Machine-learning estimates, not calculations

According to ML-predicted r²SCAN+rVV10, Cmcm CaSO4(001)/F-43m BeS(111)B has a work of separation of 0.6 J/m².
According to ML-predicted r²SCAN+rVV10, I4/mcm Ta2B(211) on Fm-3m Ir(111) has a work of separation of 5.95 J/m².
At the ML-predicted r²SCAN+rVV10 level, Pm-3m LiTl(110)/Pmc2_1 ScAlN2(110) [wurtzite (10-10)] (remark: this method failed a lab check: work of separation) shows a work of separation of 1.68 J/m².
According to ML-predicted r²SCAN+rVV10, the CoAl(110)/IrO2(110) (rutile structure) interface (remark: this method has passed no lab check, and failed one on pairs that react) has a work of separation of 3.18 J/m².
At the ML-predicted r²SCAN+rVV10 level, Fddd TiSi2(001) on Fm-3m ScSb(100) shows a work of separation of 1.72 J/m².
At the ML-predicted r²SCAN+rVV10 level, Fm-3m Ag(100) on Cmcm NbB(001) shows a work of separation of 2.47 J/m².
At the ML-predicted r²SCAN+rVV10 level, I4/mcm Hf2Si(001)/P4_12_12 SiO2(100) (remark: this method failed a lab check: work of separation) shows a work of separation of 3.09 J/m².
According to ML-predicted r²SCAN+rVV10, the Pt3Sn(111)/Ti2N(110) (anti-rutile structure) interface (remark: this method has passed no lab check, and failed one on pairs that react) has a work of separation of 3.94 J/m².
At the ML-predicted r²SCAN+rVV10 level, Im-3m Nb(110)/R-3m NaYS2(10-11) (remark: this method failed a lab check: work of separation) shows a work of separation of 1.47 J/m².
At the ML-predicted r²SCAN+rVV10 level, R-3m PtCoO2(11-20)/Pm-3m Pd3Sn(100) shows a work of separation of 2.42 J/m².
At the ML-predicted r²SCAN+rVV10 level, Fm-3m Ar(111)/R-3m RbTbSe2(0001) shows a work of separation of 0.08 J/m².
At the ML-predicted r²SCAN+rVV10 level, Fm-3m Fe3Si(111)/Fm-3m CdO(100) (remark: this method failed a lab check: work of separation) shows a work of separation of 2.64 J/m².
At the ML-predicted r²SCAN+rVV10 level, Pmmn RuB2(110) on P-4m2 InGaP2(100) [zincblende (110)] (remark: this method failed a lab check: work of separation) shows a work of separation of 2.2 J/m².
According to ML-predicted r²SCAN+rVV10, R-3c AlF3(01-12)/Fm-3m SrCl2(110) has a work of separation of 0.68 J/m².
At the ML-predicted r²SCAN+rVV10 level, I4/mmm Y2BiO2(101)/P-3m1 MgBe2N2(0001) (remark: this method failed a lab check: work of separation) shows a work of separation of 0.74 J/m².
At the ML-predicted r²SCAN+rVV10 level, P42/nmc HfO2(001) on I-42d CuAlS2(110) shows a work of separation of 1.57 J/m².
At the ML-predicted r²SCAN+rVV10 level, I4/m Nb5Se4(110) on P63/mmc MnAs(10-10) shows a work of separation of 0.81 J/m².
According to ML-predicted r²SCAN+rVV10, Fm-3m TiC(100) on F-43m NiMnSb(100) has a work of separation of 3.03 J/m².
According to ML-predicted r²SCAN+rVV10, P6/mmm TiB2(10-12) on Pm-3m PdCu3(110) has a work of separation of 3.82 J/m².
At the ML-predicted r²SCAN+rVV10 level, P6_3/mmc Ti2GaN(0001)/Pm-3m KMgF3(110) (remark: this method failed a lab check: work of separation) shows a work of separation of 1 J/m².
At the ML-predicted r²SCAN+rVV10 level, Fm-3m Ni(111)/Pm-3m SrHg(100) shows a work of separation of 2.49 J/m².
At the ML-predicted r²SCAN+rVV10 level, P4/mmm NbIr(100) on Pm-3m MgAg(110) shows a work of separation of 3.35 J/m².
According to ML-predicted r²SCAN+rVV10, P6322 Ni3N(10-11) on I4/mcm W2B(101) has a work of separation of 5.35 J/m².
According to ML-predicted r²SCAN+rVV10, the Sc(0001)/Ti-ended Ti2SC(0001) (211 MAX structure) interface (remark: this method has passed no lab check, and failed one on pairs that react) has a work of separation of 3.37 J/m².
According to ML-predicted r²SCAN+rVV10, CuPd(110) on LiGaO2(100) (β-NaFeO2 structure) (remark: this method failed a lab check: a work of adhesion's change between two substrates) has a work of separation of 1.74 J/m².
According to ML-predicted r²SCAN+rVV10, I4/mmm NbPd3(001)/P6_3/mmc Cd(0001) has a work of separation of 2.53 J/m².
At the ML-predicted r²SCAN+rVV10 level, I-42d CuInSe2(103)/Pm-3m BaSnO3(110) shows a work of separation of 0.97 J/m².
At the ML-predicted r²SCAN+rVV10 level, Cmc2_1 MoP2(021)/I4/mmm NbGa3(001) shows a work of separation of 2.66 J/m².
At the ML-predicted r²SCAN+rVV10 level, Fm-3m CoSi2(110)/Pca2_1 CoAsS(010) (remark: this method failed a lab check: work of separation) shows a work of separation of 1.91 J/m².
According to ML-predicted r²SCAN+rVV10, F-43m LiZnP(110)/I4_1/amd BaCu2O2(100) has a work of separation of 1 J/m².
According to ML-predicted r²SCAN+rVV10, P6_3/mmc V2AlC(0001)/P2_13 CoSi(111) has a work of separation of 4.93 J/m².
According to ML-predicted r²SCAN+rVV10, Fm-3m RbCl(110) on I41/amd TbAsO4(100) has a work of separation of 0.59 J/m².